Learned estimates of DFT results (not calculations)

According to ML-DFT (r2SCAN), a Mo3Ga/a-Al2O3 stack (remark: a learned potential made the glass; this method failed a lab check) has a gate electrode EWF of 4.1 eV.

According to ML-DFT (r2SCAN), a crystalline Sr3WN4/a-Al2O3 stack (remark: a learned potential made the glass; this method failed a lab check) has a gate electrode EWF of 3.6 eV.

At the ML-DFT (r2SCAN) level, a NbTa/a-Al2O3 stack, with 2 O/nm² at the interface (remark: a learned potential made the glass; this method failed a lab check) shows a gate electrode EWF of 4.0 eV.

According to ML-DFT (r2SCAN), a Co3Cd/a-HfO2 stack (remark: a learned potential made the glass; this method failed a lab check) has a gate electrode EWF of 3.9 eV.

According to ML-DFT (r2SCAN), largely disordered HfSr on amorphous ZrO2 with 2 O/nm² between them (remark: a learned potential made the glass; this method failed a lab check) has a gate electrode EWF of 3.5 eV.

According to ML-DFT (r2SCAN), a crystalline HfAlN2/a-ZrO2 stack (remark: a learned potential made the glass; this method failed a lab check) has a gate electrode EWF of 3.6 eV.

According to ML-DFT (r2SCAN), largely disordered PtZr on amorphous HfO2 with 2 O/nm² between them (remark: a learned potential made the glass; this method failed a lab check) has a gate electrode EWF of 3.7 eV.

According to ML-DFT (r2SCAN), a Ca3Mn/a-HfO2 stack (remark: a learned potential made the glass; this method failed a lab check) has a gate electrode EWF of 3.3 eV.

According to ML-DFT (r2SCAN), Sr3Ru on amorphous HfO2 (remark: a learned potential made the glass; this method failed a lab check) has a gate electrode EWF of 3.2 eV.

At the ML-DFT (r2SCAN) level, a Mg3Re/a-HfO2 stack (remark: a learned potential made the glass; this method failed a lab check) shows a gate electrode EWF of 3.3 eV.

According to ML-DFT (r2SCAN), a Nb3Ta/a-ZrO2 stack (remark: a learned potential made the glass; this method failed a lab check) has a gate electrode EWF of 3.9 eV.

At the ML-DFT (r2SCAN) level, a La3Ba/a-ZrO2 stack (remark: a learned potential made the glass; this method failed a lab check) shows a gate electrode EWF of 3.6 eV.